Rough figures, taken from calculations and perturbed at random.

Estimated hole barrier for P63/mmc Zr(10-11) on C2/c Y2SiO5(11-1) (remark: this method failed a lab check: a barrier's change between two metals on one substrate) (approximate r2SCAN+rVV10 with HSE06 band edges): 5.4 eV.
We report the approximate r²SCAN free energy of segregation to grain boundaries for Sc dissolved in Al at 600 K as -0.3 eV.
If you need the unrelaxed work of separation for the a-SiO2/CaGa interface (remark: a learned potential made the glass), approximate r²SCAN gives about 2.49 J/m².
In the case of interstitial Ca diffusion in HfO2 (Pca2_1, polar orthorhombic, q=+2) (remark: r2SCAN's barrier changed by +0.47 eV from the smaller supercell to the larger, so it may not be converged in the cell's size), the upper bound on the migration barrier (in all three dimensions) from approximate r²SCAN is about 2.7 eV.
For F_O–Al_Hf in monoclinic HfO2 (P2_1/c), the lowest energy found relative to the nearest pair (charge 0, 3.73 Å apart) at the approximate r²SCAN level of theory is 0.4 eV.
